LuBO3 in R-3c, no. 167 was studied in ML-r2SCAN meta-GGA, where its isotopically pure average lattice thermal conductivity at 300 K (r2SCAN, BTE) equals 9.2 W/m·K.
PbSi2O6 in C2/c, no. 15 (temperature: 300 K) was studied in ML-r2SCAN meta-GGA, where its lattice thermal conductivity without isotope scattering equals 6.1 W/m·K.